# Machine-learning estimates (not calculations)

compound & symmetry & functional & result \\
\hline
VO$_{2}$F (vanadium dioxyfluoride) & Pbcm, orthorhombic & ML-HSE06 hybrid DFT & electronic permittivity 3.76 \\
Rb3In2Br9 & P63/mmc & ML-r2SCAN and r2SCAN+rVV10 & electronic permittivity 3.23 \\
chromium vanadium tungsten oxide (CrVWO$_{6}$) & P4$_{2}$nm, tetragonal & ML-HSE06 hybrid DFT & electronic permittivity 6.06 \\
CdAg$_{2}$GeSe$_{2}$S$_{2}$ & C2, monoclinic & ML-r2SCAN and r2SCAN+rVV10 & electronic permittivity 7.46 \\
Ca3SnGe2O9 & P21/c & ML-HSE06 hybrid DFT & electronic permittivity 3.24 \\
MgAlSi2BO8 & I-4 & ML-r2SCAN meta-GGA & electronic permittivity 2.38 \\
pyrochlore Pt$_{2}$Gd$_{2}$O$_{7}$ & - & ML-HSE06 hybrid DFT & electronic permittivity 5.89 \\
Zr$_{2}$NO$_{8}$F & I$\bar{4}$m2, tetragonal & ML-HSE06 hybrid DFT & electronic permittivity 3.18 \\
ordered MgGe$_{0.5}$Sn$_{0.5}$As$_{2}$ & I$\bar{4}$, tetragonal & ML-r2SCAN meta-GGA & electronic permittivity by r2SCAN 9.8 \\
strontium copper mercury oxide (Sr$_{2}$CuHgO$_{4}$) & P4/mmm, tetragonal & ML-HSE06 hybrid DFT & electronic permittivity 4.35 \\
mercury bismuth lead oxide (HgBi$_{4}$PbO$_{8}$) & P2$_{1}$/c, monoclinic & ML-HSEsol & electronic permittivity 5.34 \\
Na2Al2Te3S & Cmcm & ML-r2SCAN and r2SCAN+rVV10 & electronic permittivity 5.17 \\
Al$_{14}$BeAs$_{6}$Se$_{13}$ & I$\bar{4}$, tetragonal & ML-HSE06 hybrid DFT & electronic permittivity 6.28 \\
barium platinum oxide (Ba$_{4}$PtO$_{6}$) & Cm, monoclinic & ML-HSE06 hybrid DFT & electronic permittivity 4.20 \\
Mg2FeO2(LaO3) & Pbam & ML-HSE06 hybrid DFT & electronic permittivity 4.18 \\
ordered Cs$_{1.5}$K$_{0.5}$Sn$_{2}$Se$_{3}$ & Cc, monoclinic & ML-r2SCAN meta-GGA & electronic permittivity by r2SCAN 5.46 \\
lanthanum zinc cobalt fluoride (La$_{3}$Zn$_{4}$Co$_{2}$F$_{21}$) & Cc, monoclinic & ML-HSE06 hybrid DFT & electronic permittivity 2.32 \\
HfMgSi$_{3}$O$_{9}$ & P$\bar{6}$c2, hexagonal & ML-r2SCAN meta-GGA & electronic permittivity 2.75 \\
LiSbSe$_{2}$ & C2/c, monoclinic & ML-r2SCAN meta-GGA & electronic permittivity by r2SCAN 13.1 \\
C$_{22}$H$_{12}$Cl$_{2}$ & P2$_{1}$/c, monoclinic & ML-HSE06 hybrid DFT & electronic permittivity 3.83 \\
magnesium cobalt oxide (Mg$_{5}$Co$_{2}$O$_{12}$) & P1, triclinic & ML-HSE06 hybrid DFT & electronic permittivity 5.33 \\
BaCrGaLiO$_{6}$ & Cmc2$_{1}$, orthorhombic & ML-r2SCAN meta-GGA & electronic permittivity by r2SCAN 3.42 \\
ordered Ba$_{1.5}$Sr$_{0.5}$MgTeO$_{6}$ & R3m, rhombohedral & ML-r2SCAN meta-GGA & electronic permittivity 3.69 \\
GeWO$_{4}$ & P2/m, monoclinic & ML-HSE06 hybrid DFT & electronic permittivity 6.04 \\